Approximate values from a learned model for materials that may not exist.

## Be₁₆Ru₁₅S₄₈ in P1̄, No. 2, (102) surface plane
ML-r²SCAN results
surface energy σ: 0.95 J m-2

## Ca₃Ir on top of amorphous ZrO₂, with 4.5 O/nm² at the interface
ML-r²SCAN results
remark: a learned potential made the glass; this method failed a lab check
effective work function of the metal on the dielectric: 3.52 eV

## α-Bi₄(P₂Se₆)₃, at 300 K
ML-r2SCAN+rVV10 results
lattice thermal conductivity κ_pure of isotopically pure material: 0.57 W/(m K)

## BeMgS₂ in Cm, No. 8
ML-r²SCAN results
electronic part of the relative permittivity (εel): 4.33